ML-r2SCAN predicts that C7H8AgN3O4 (P-1) has a bandgap (r2SCAN, SOC not included) of 2.6 eV. ML-r2SCAN predicts that H2KNO3Te (Pbcm) has a bandgap (r2SCAN, SOC not included) of 3.5 eV. ML-r2SCAN predicts that I6NaTl5 (Pmmm) has a bandgap (r2SCAN, SOC not included) of 2.3 eV. ML-r2SCAN gives C18H17ClSi2O (P-1) a bandgap (r2SCAN, SOC not included) of 3.4 eV. ML-r2SCAN gives GeN2Ni (Pna21) a bandgap (r2SCAN, SOC not included) of 0.8 eV. ML-r2SCAN gives CsAgPuS3 (Cmcm) a bandgap (r2SCAN, SOC not included) of 0.5 eV. ML-r2SCAN predicts that Cs2Ta3TlBr18 (P4/mbm) has a bandgap (r2SCAN, SOC not included) of 2.2 eV. ML-r2SCAN gives S2B5O9I (Pnn2) a bandgap (r2SCAN, SOC not included) of 3.2 eV. ML-r2SCAN predicts that MgO2Sr (Pmmn) has a bandgap (r2SCAN, SOC not included) of 3.9 eV. ML-r2SCAN gives Ba2S4Sn (I4/mmm) a bandgap (r2SCAN, SOC not included) of 1.1 eV. ML-r2SCAN gives Ca2FeAs2 (Cmc21) a bandgap (r2SCAN, SOC not included) of 0.6 eV. ML-r2SCAN gives SrSi6N8 (Imm2) a bandgap (r2SCAN, SOC not included) of 3.7 eV. ML-r2SCAN predicts that Ce2K3LiSe6 (C2/m) has a bandgap (r2SCAN, SOC not included) of 1.3 eV. ML-r2SCAN gives C20H14N2O2 (P21/c) a bandgap (r2SCAN, SOC not included) of 2.4 eV. ML-r2SCAN predicts that Ta2H8C8N4O3 (P-1) has a bandgap (r2SCAN, SOC not included) of 2.4 eV. ML-r2SCAN gives B6O12Re (P-1) a bandgap (r2SCAN, SOC not included) of 1.2 eV.